Approximate values from a learned model for materials that may not exist (not first-principles results):

ML-DFT (r2SCAN) predicts that HfO2 with a Ta3Be overlayer (remark: a learned potential made the glass; this method failed a lab check) has an EWF of 3.7 eV.
ML-r²SCAN+rVV10 gives glassy B57C31H12 (2.696 g/cc) (remark: a learned potential made the glass) an elastic modulus of 447 GPa.
ML-hybrid DFT (HSE06) predicts that CuK2O10Si4 [P21/m, monoclinic] has an electronic part of the relative permittivity (εel) of 2.4.
ML-r²SCAN+rVV10 gives BaITe [Immm, orthorhombic] an enthalpy of formation of -1.7 eV per atom.
ML-DFT (r2SCAN) gives PbMgO3 [R-3] a mh of 3 m0.
ML-HSE06+D3 predicts that Cl5La2S5Sc3 [Pmmn, orthorhombic] has an enthalpy of formation of -2.4 eV per atom.
ML-hybrid DFT (HSE06) gives substitutional Gd on the Cd site in CdHgSeTe [R3m, rhombohedral] (remark: further charges may be stable; 4f levels left out) an ε(0/+1) − Ev of 0.4 eV.
ML-hybrid DFT (HSE06) predicts that a (01-12)-oriented Ag8Al3BGa4O16 surface [P-3m1, trigonal] (from the bulk band edges) has an E_vac − E_VBM of 6.1 eV.